Surrogate-model predictions

estimated HSE06 gives In on Ga's site next to interstitial C in β-Ga2O3 (space group C2/m) (remark: shallow levels aren't counted) an Ec − ε(+/0) of 0.93 eV.
ML-estimated HSE06 gives the Sb_Al-Te_O complex in corundum (alumina) (remark: shallow levels aren't counted) an Ec − ε(4+/2+) of 7.15 eV.
surrogate HSE06 gives the Te_N-N_i complex in wurtzite aluminum nitride (remark: shallow levels aren't counted) an Ec − ε(0/2-) of 1.2 eV.
estimated HSE06 gives F on O's site next to Sb on Si's site in α-quartz SiO2 (space group P3221) (remark: shallow levels aren't counted) an Ec − ε(2+/0) of 5.34 eV.
estimated HSE06 predicts that Br on O's site next to Ga on Mg's site in MgO (space group Fm-3m) (remark: shallow levels aren't counted) has an Ec − ε(2+/0) of 1.56 eV.
ML-predicted HSE06 predicts that the Fe_Ti-Lu_Sr complex in tetragonal strontium titanate (remark: shallow levels aren't counted) has an Ec − ε(3+/2+) of 3.03 eV.
surrogate HSE06 predicts that Al on Mo's site next to interstitial Li in 2H-MoS2 (space group P63/mmc) (remark: shallow levels aren't counted) has an Ec − ε(-/2-) of 0.9 eV.
estimated HSE06 predicts that the F_Se-Fe_i complex in 2H-tungsten diselenide (remark: shallow levels aren't counted) has an Ec − ε(0/-) of 0.11 eV.